triclinic Na3LiW2Mo4Se8 [P-1, No. 2], at T = 300 K by ML-r2SCAN => κ_lat without phonon-isotope scattering 1.71 W m⁻¹ K⁻¹
rhombohedral Rb3Y2ScSe2S4 [R-3m, No. 166] by ML-r2SCAN => average lattice thermal conductivity κ_L at 300 K without isotope scattering (Boltzmann transport equation, r2SCAN) 3.00 W m⁻¹ K⁻¹
O2GeCl2 [P21/m], temperature: 300 by ML-r2SCAN+rVV10 => average lattice thermal conductivity κ_L at 300 K without isotope scattering (Boltzmann transport equation, r2SCAN) 1.95 W m⁻¹ K⁻¹
triclinic CaF2 [P1, No. 1], at T = 300 K by ML-r2SCAN => κ_lat without phonon-isotope scattering 2.74 W m⁻¹ K⁻¹
tetragonal Be4P2S [I-4m2, No. 119] by ML-r2SCAN+rVV10 => average lattice thermal conductivity κ_L at 300 K without isotope scattering (Boltzmann transport equation, r2SCAN) 24.9 W m⁻¹ K⁻¹
Ca2Nb2O7 [Cmc21], temperature: 300 by ML-r2SCAN => average lattice thermal conductivity κ_L at 300 K without isotope scattering (Boltzmann transport equation, r2SCAN) 2.53 W m⁻¹ K⁻¹
BaCu2SiSe3S [P1], at 300 K by ML-r2SCAN => κ_lat without phonon-isotope scattering 0.79 W m⁻¹ K⁻¹
rhombohedral Cs2KNi3RhTe6 [R-3m, No. 166], temperature: 300 by ML-r2SCAN+rVV10 => average lattice thermal conductivity κ_L at 300 K without isotope scattering (Boltzmann transport equation, r2SCAN) 1.37 W m⁻¹ K⁻¹
rhombohedral Cs2Th(BO3)2 [R-3m, No. 166], temperature: 300 by ML-r2SCAN => average lattice thermal conductivity κ_L at 300 K without isotope scattering (Boltzmann transport equation, r2SCAN) 1.35 W m⁻¹ K⁻¹
rhombohedral ZnAlAsS [R3m, No. 160], at T = 300 K by ML-r2SCAN => κ_lat without phonon-isotope scattering 18.6 W m⁻¹ K⁻¹
cubic Ge3P4 [P-43m, No. 215], at T = 300 K by ML-r2SCAN => κ_lat without phonon-isotope scattering 28.9 W m⁻¹ K⁻¹
monoclinic Mg2Hg2Bi2Se2S5 [Cm, No. 8], at T = 300 K by ML-r2SCAN => κ_lat without phonon-isotope scattering 0.81 W m⁻¹ K⁻¹
La2OS2 [P21/c], at 300 K by ML-r2SCAN => κ_lat without phonon-isotope scattering 3.14 W m⁻¹ K⁻¹
tetragonal TiGeTe4 [I41/a, No. 88], at T = 300 K by ML-r2SCAN => κ_lat without phonon-isotope scattering 2.10 W m⁻¹ K⁻¹
Ba2La2O5 [Pnma], at 300 K by ML-r2SCAN => κ_lat without phonon-isotope scattering 1.21 W m⁻¹ K⁻¹
antifluorite Mg2C, at T = 300 K by ML-r2SCAN => κ_lat without phonon-isotope scattering 29.0 W m⁻¹ K⁻¹
monoclinic Li5NbO5 [C2/c, No. 15], at T = 300 K by ML-r2SCAN => κ_lat without phonon-isotope scattering 3.8 W m⁻¹ K⁻¹
orthorhombic SnGe3Se8 [Immm, No. 71], at T = 300 K by ML-r2SCAN => κ_lat without phonon-isotope scattering 3.9 W m⁻¹ K⁻¹
orthorhombic Ca5As2OSe [Cmc21, No. 36], at T = 300 K by ML-r2SCAN+rVV10 => κ_lat without phonon-isotope scattering 1.83 W m⁻¹ K⁻¹
Ra3ZnTa2O9 [P-3m1] by ML-r2SCAN => average lattice thermal conductivity κ_L at 300 K without isotope scattering (Boltzmann transport equation, r2SCAN) 4.2 W m⁻¹ K⁻¹
Sr2ScSbO6 [P21/c] by ML-r2SCAN => average lattice thermal conductivity κ_L at 300 K without isotope scattering (Boltzmann transport equation, r2SCAN) 3.7 W m⁻¹ K⁻¹
orthorhombic Er3O4Cl [Cmcm, No. 63], temperature: 300 by ML-r2SCAN+rVV10 => average lattice thermal conductivity κ_L at 300 K without isotope scattering (Boltzmann transport equation, r2SCAN) 6.4 W m⁻¹ K⁻¹
MgSrTe2 [P31m] by ML-r2SCAN => average lattice thermal conductivity κ_L at 300 K without isotope scattering (Boltzmann transport equation, r2SCAN) 3.8 W m⁻¹ K⁻¹
tetragonal NdBi2O4Cl [P4/mmm, No. 123], at T = 300 K by ML-r2SCAN => κ_lat without phonon-isotope scattering 5.8 W m⁻¹ K⁻¹